Surrogate-model predictions

1. m-hafnia, Si replacing O paired with a K interstitial: surrogate hybrid DFT (HSE06) binding energy (positive if they attract) (between neutral defects) 2.89 eV
2. beta-Si3N4 (space group P63/m), Lu on Si's site next to O on N's site: ML-estimated hybrid DFT (HSE06) binding energy (positive if they attract) (Fermi level at mid-gap) 1.82 eV
3. β-gallium(III) oxide (space group C2/m), As replacing Ga paired with a Cu interstitial: surrogate hybrid DFT (HSE06) binding energy (positive if they attract) (between neutral defects) 0.44 eV
4. 4H-silicon carbide, Mn replacing C paired with Sc replacing Si: ML-hybrid DFT (HSE06) binding energy (positive if they attract) (Fermi level at the valence band's top) 1.83 eV
5. diamond cubic silicon (space group Fd-3m), Pd-vacancy complex: estimated hybrid DFT (HSE06) binding energy (positive if they attract) (Pd_Si(0) + v_Si(-1) → Pd_Si–v_Si(-1)) 3.07 eV
6. zinc-blende gallium arsenide (space group F-43m), As on the Ga site paired with a Co interstitial: ML-estimated hybrid DFT (HSE06) binding energy (positive if they attract) (As_Ga(0) + Co_i(+1) → As_Ga–Co_i(+1)) 0.45 eV
7. wurtzite aluminum nitride, B replacing Al paired with Sn replacing Al: ML-predicted hybrid DFT (HSE06) binding energy (positive if they attract) (between neutral defects) 0.48 eV